Machine-learning estimates, not calculations

Within ML-estimated HSE06, Nb at a site normally held by W adjacent to substitutional Be on the W site in bulk 2H-WS2 is found to have a binding energy (positive if they attract) (Be_W(0) + Nb_W(-1) → Be_W–Nb_W(-1)) of 0.25 eV.
Within ML-HSE06, the Nb_Si-Ti_Si pair in beta-Si3N4 is found to have a fixed-charge binding energy for Nb_Si(-1) + Ti_Si(-1) → Nb_Si–Ti_Si(-2) of 0.08 eV.